# ML estimates for possibly hypothetical materials (not calculations)

ML-HSE06 with spin–orbit coupling gives In0.125Ga0.875As0.1875Sb0.8125/In0.125Al0.375Ga0.5Sb on GaSb(001) (remark: this method failed a lab check) an electron barrier from the first layer into the second of 0.6 eV. ML-HSE06 with spin–orbit coupling gives GaAs/AlxGa1−xP (x = 0.5625) on GaAs(001) (remark: this method failed a lab check) an electron barrier from the first layer into the second of -0.1 eV. ML-HSE06 with spin–orbit coupling gives ZnxCd1−xSe (x = 0.1875)/ZnxCd1−xSe (x = 0.125) on GaSb(001) (remark: this method failed a lab check) an electron barrier from the first layer into the second of 0.0 eV. ML-HSE06 with spin–orbit coupling gives Si1−xGex (x = 0.875)/AlSb on Si(001) (remark: this method failed a lab check) an electron barrier from the first layer into the second of -0.3 eV. ML-HSE06 with spin–orbit coupling predicts that HgxCd1−xTe (x = 0.25)/CdxMg1−xTe (x = 0.5) on CdTe(001) (remark: this method failed a lab check) has an electron barrier from the first layer into the second of 0.8 eV. ML-HSE06 with spin–orbit coupling predicts that InxGa1−xAs (x = 0.5)/GaAs1−xPx (x = 0.25) on InP(001) (remark: this method failed a lab check) has an electron barrier from the first layer into the second of 0.3 eV. ML-HSE06 with spin–orbit coupling predicts that GaAs/GaAs0.0625P0.9375 on GaP(110) (remark: this method failed a lab check) has an electron barrier from the first layer into the second of 0.3 eV. ML-HSE06 with spin–orbit coupling predicts that AlSb/GaAs1−xSbx (x = 0.9375) on InP(110) (remark: this method failed a lab check) has an electron barrier from the first layer into the second of 0.0 eV.